Estimates for ideal, clean interfaces

film of ThNi₂(10-10) on HfB₂(0001)
functional: estimated r2SCAN+rVV10
work of separation: 5.33 J m-2

film of CuSe₂(010) on InP(110)
functional: estimated r2SCAN+rVV10
remark: this method failed a lab check: work of separation
work of separation: 0.49 J m-2

Pm-3m Ti3AlC(100) on P4/nmm LaOCl(001)
functional: estimated r2SCAN+rVV10
remark: this method failed a lab check: work of separation
work of separation: 1.03 J m-2

Zr(0001) in contact with WSi-terminated W₅Si₃(110)
functional: estimated r2SCAN+rVV10
remark: this method has passed no lab check, and failed one on pairs that react
work of separation: 4.33 J m-2

Hf(0001) in contact with Sr₂TiO₄(001)
functional: estimated r2SCAN+rVV10
remark: this method failed a lab check: a work of adhesion's change between two substrates
work of separation: 1.67 J m-2

Fm-3m Co2MnGe(110) on I41/amd YSi2(001)
functional: estimated r2SCAN+rVV10
work of separation: 3.46 J m-2

film of SrSn(010) on Ba₃P₁₄(010)
functional: estimated r2SCAN+rVV10
remark: this method failed a lab check: work of separation
work of separation: 0.59 J m-2

film of CoSn₂(110) on ZrGe₂(021)
functional: estimated r2SCAN+rVV10
work of separation: 1.64 J m-2

Al(111) in contact with Al-terminated Ti₂AlN(0001)
functional: estimated r2SCAN+rVV10
remark: this method has passed no lab check, and failed one on pairs that react
work of separation: 2.13 J m-2

film of WC(10-10) on hexagonal Co(10-11)
functional: estimated r2SCAN+rVV10
work of separation: 4.98 J m-2

film of MnAl(001) on V₃B₂(110)
functional: estimated r2SCAN+rVV10
work of separation: 5.19 J m-2

film of TiB(001) on FeAs₂(101)
functional: estimated r2SCAN+rVV10
remark: this method failed a lab check: work of separation
work of separation: 3.7 J m-2

film of SrTiO₃(100) on Li₃As(10-11)
functional: estimated r2SCAN+rVV10
work of separation: 1.51 J m-2

I4/m Zr5Te4(110) on Ia-3 La2O3(110)
functional: estimated r2SCAN+rVV10
remark: this method failed a lab check: work of separation
work of separation: 1.08 J m-2

P4mm PbTiO3(100) on F-43m TiPtGe(110)
functional: estimated r2SCAN+rVV10
work of separation: 1.9 J m-2

Fm-3m TiN(100) on Fm-3m InTe(100)
functional: estimated r2SCAN+rVV10
work of separation: 1 J m-2

film of WSi₂(110) on RbTbS₂(10-11)
functional: estimated r2SCAN+rVV10
remark: this method failed a lab check: work of separation
work of separation: 0.79 J m-2

I4/mmm K2HgO2(001) on P63/mmc LaSeF(10-10)
functional: estimated r2SCAN+rVV10
work of separation: 0.28 J m-2

film of Sb₂Te₃(0001) on RbSmO₂(0001)
functional: estimated r2SCAN+rVV10
work of separation: 0.31 J m-2

film of V₃B₂(110) on AgLaOS(102)
functional: estimated r2SCAN+rVV10
remark: this method failed a lab check: work of separation
work of separation: 2.69 J m-2

film of Na(110) on LaPd₃(110)
functional: estimated r2SCAN+rVV10
work of separation: 1.69 J m-2

P6/mmm VB2(10-11) on C2/m Ni3Sn4(001)
functional: estimated r2SCAN+rVV10
work of separation: 2.23 J m-2

film of OsP₂(010) on RhF₃(01-12)
functional: estimated r2SCAN+rVV10
work of separation: 1.95 J m-2

film of In(101) on BaAgP(11-20)
functional: estimated r2SCAN+rVV10
remark: this method failed a lab check: work of separation
work of separation: 1.08 J m-2